Machine-learning estimates for known or invented materials.

formula; theory; remark; estimated optical band gap (Tauc) [eV]
non-crystalline In0.19Ge0.2S0.61; ML-r2SCAN with HSE06's shift; "a learned potential made the glass; this method failed a lab check"; 2.2
amorphous W75Al21Ge4 oxide; ML-r2SCAN with HSE06's shift; "a learned potential made the glass; this method failed a lab check"; 4.2
non-crystalline La0.62Sc0.38O1.5; ML-r2SCAN with HSE06's shift; "a learned potential made the glass; this method failed a lab check"; 5.1
non-crystalline Si0.22Sb0.05Te0.45Se0.28; ML-r2SCAN with HSE06's shift; "a learned potential made the glass; this method failed a lab check"; 1.1
non-crystalline silicon boron lanthanum oxynitride (B/(Si+B+La) = 0.28, La/(Si+B+La) = 0.07, N/(N+O) = 0.06); ML-r2SCAN with HSE06's shift; "a learned potential made the glass; this method failed a lab check"; 6.3
amorphous As51Ge26Se23; ML-r2SCAN with HSE06's shift; "a learned potential made the glass; this method failed a lab check"; 0.8
amorphous Zr91Ge9 oxide; ML-r2SCAN with HSE06's shift; "a learned potential made the glass; this method failed a lab check"; 5.1
non-crystalline Si0.54P0.23Nb0.14Al0.09O2.14; ML-r2SCAN with HSE06's shift; "a learned potential made the glass; this method failed a lab check"; 4.7
non-crystalline Ge0.38Te0.35Se0.27; ML-r2SCAN with HSE06's shift; "a learned potential made the glass; this method failed a lab check"; 0.7
amorphous Si2Te87Se11; ML-r2SCAN with HSE06's shift; "a learned potential made the glass; this method failed a lab check"; 0.5
non-crystalline Ge0.13Te0.1Se0.6S0.17; ML-r2SCAN with HSE06's shift; "a learned potential made the glass; this method failed a lab check"; 1.5
amorphous Ge24Hf12Te37Se27; ML-r2SCAN with HSE06's shift; "a learned potential made the glass; this method failed a lab check"; 0.9
non-crystalline calcium silicon oxynitride (Si/(Ca+Si) = 0.22, N/(N+O) = 0.23); ML-r2SCAN with HSE06's shift; "a learned potential made the glass; this method failed a lab check"; 3.7
amorphous Ta63Si23Ca14 oxynitride with 50% N; ML-r2SCAN with HSE06's shift; "a learned potential made the glass; this method failed a lab check"; 3.4
non-crystalline hafnium zirconium zinc oxynitride (Zr/(Hf+Zr+Zn) = 0.26, Zn/(Hf+Zr+Zn) = 0.18, N/(N+O) = 0.13); ML-r2SCAN with HSE06's shift; "a learned potential made the glass; this method failed a lab check"; 4.0
non-crystalline In0.66Si0.17Ge0.17O1.67; ML-r2SCAN with HSE06's shift; "a learned potential made the glass; this method failed a lab check"; 2.8
non-crystalline silicon lanthanum tin oxynitride (La/(Si+La+Sn) = 0.25, Sn/(Si+La+Sn) = 0.18, N/(N+O) = 0.55); ML-r2SCAN with HSE06's shift; "a learned potential made the glass; this method failed a lab check"; 3.6
amorphous Hf96Zr4 oxide; ML-r2SCAN with HSE06's shift; "a learned potential made the glass; this method failed a lab check"; 5.4
non-crystalline Hf0.41Al0.34Sc0.25O1.7; ML-r2SCAN with HSE06's shift; "a learned potential made the glass; this method failed a lab check"; 5.6
non-crystalline Ge0.16Sb0.33Se0.51; ML-r2SCAN with HSE06's shift; "a learned potential made the glass; this method failed a lab check"; 0.9
amorphous As54Zr21In17Ga8 oxide; ML-r2SCAN with HSE06's shift; "a learned potential made the glass; this method failed a lab check"; 4.5
non-crystalline Hf0.65Ga0.21Al0.14O1.82; ML-r2SCAN with HSE06's shift; "a learned potential made the glass; this method failed a lab check"; 5.4
non-crystalline Zr0.87Al0.13O1.94; ML-r2SCAN with HSE06's shift; "a learned potential made the glass; this method failed a lab check"; 5.1
non-crystalline Ti0.6Ta0.2Zn0.2O1.9; ML-r2SCAN with HSE06's shift; "a learned potential made the glass; this method failed a lab check"; 4.1
non-crystalline Hf0.4La0.34Sc0.26O1.7; ML-r2SCAN with HSE06's shift; "a learned potential made the glass; this method failed a lab check"; 5.4
non-crystalline Ge0.24Sb0.32Te0.44; ML-r2SCAN with HSE06's shift; "a learned potential made the glass; this method failed a lab check"; 0.4
amorphous La46Ta33Hf14Si7 oxide; ML-r2SCAN with HSE06's shift; "a learned potential made the glass; this method failed a lab check"; 5.2
non-crystalline silicon yttrium oxynitride (Y/(Si+Y) = 0.33, N/(N+O) = 0.33); ML-r2SCAN with HSE06's shift; "a learned potential made the glass; this method failed a lab check"; 4.9
non-crystalline Zn0.8Ge0.1W0.1O1.3; ML-r2SCAN with HSE06's shift; "a learned potential made the glass; this method failed a lab check"; 3.2
amorphous Ge10S35Ba55; ML-r2SCAN with HSE06's shift; "a learned potential made the glass; this method failed a lab check"; 2.0
non-crystalline Pb0.53Zr0.2Si0.16Ti0.11O1.47; ML-r2SCAN with HSE06's shift; "a learned potential made the glass; this method failed a lab check"; 3.4
non-crystalline Nb0.17Ga0.08Sb0.15Se0.6; ML-r2SCAN with HSE06's shift; "a learned potential made the glass; this method failed a lab check"; 1.4